Estimates from a network trained on simulations (not first-principles results)

compound & symmetry & theory & result \\
\hline
IrMoP & I4mm, #107 & ML-r2SCAN meta-GGA & plasma frequency 3.5 eV \\
TlAu$_{2}$Nb$_{4}$CN & R3m, #160 & ML-r2SCAN meta-GGA & plasma frequency 3.5 eV \\
Co5GaAl2Ba2 & P4/mbm & ML-r2SCAN meta-GGA & plasma frequency 2.0 eV \\
Ni$_{8}$Ca$_{4}$Se$_{9}$ & P4/mmm, #123 & ML-r²SCAN, from the Fermi surface & mean plasma frequency 1.9 eV \\
Pd$_{2}$IrLa$_{8}$ & C2/m, #12 & ML-r2SCAN meta-GGA & plasma frequency 2.3 eV \\
Sn$_{2}$Ca$_{6}$B & Fm-3m, #225 & ML-r2SCAN meta-GGA & plasma frequency 2.2 eV \\
PAuIn6 & P4/mmm & ML-r2SCAN meta-GGA & plasma frequency 6.3 eV \\
PtFeZn$_{2}$Nb$_{2}$ & P4/mmm, #123 & ML-r2SCAN meta-GGA & plasma frequency 3.9 eV \\
In$_{2}$ScLi$_{2}$ & R-3m, #166 & ML-r2SCAN meta-GGA & plasma frequency 3.8 eV \\
milotaite (PdSbSe) & - & ML-r2SCAN meta-GGA & plasma frequency 3.1 eV \\
PdZr$_{2}$Hf & Cmcm, #63 & ML-r2SCAN meta-GGA & plasma frequency 2.9 eV \\
CaSr$_{2}$Si$_{5}$ & Cmcm, #63 & ML-r2SCAN meta-GGA & plasma frequency 2.8 eV \\
Ga$_{2}$In$_{6}$ZnCa$_{2}$ & I4/mmm, #139 & ML-r2SCAN meta-GGA & plasma frequency 5.3 eV \\
Ca5Y3Al2Ga10 & P4/mmm & ML-r2SCAN meta-GGA & plasma frequency 4.6 eV \\
Rh$_{6}$Ga$_{3}$Zn$_{4}$Ba$_{2}$ & P321, #150 & ML-r2SCAN meta-GGA & plasma frequency 3.2 eV \\
Pd$_{2}$Sc$_{8}$O & C2/m, #12 & ML-r2SCAN meta-GGA & plasma frequency 1.7 eV \\
V$_{2}$NbC & Cmcm, #63 & ML-r2SCAN meta-GGA & plasma frequency 4.1 eV \\
In$_{3}$Rh$_{2}$Dy$_{3}$ & P-62m, #189 & ML-r2SCAN meta-GGA & plasma frequency 4.0 eV \\
Fe2NiGe2Ru4 & Pc & ML-r2SCAN meta-GGA & plasma frequency 2.7 eV \\
Sn$_{2}$PtZnLa & P4/nmm, #129 & ML-r2SCAN meta-GGA & plasma frequency 4.2 eV \\
FeMn$_{3}$B$_{2}$ & Fmm2, #42 & ML-r2SCAN meta-GGA & plasma frequency 2.6 eV \\
Zr7Pb3C4H4 & C2/m & ML-r2SCAN meta-GGA & plasma frequency 3.4 eV \\
ScPd11Co & C2/m & ML-r2SCAN meta-GGA & plasma frequency 3.8 eV \\
FeCr$_{3}$ & Pm-3n, #223 & ML-r2SCAN meta-GGA & plasma frequency 2.1 eV \\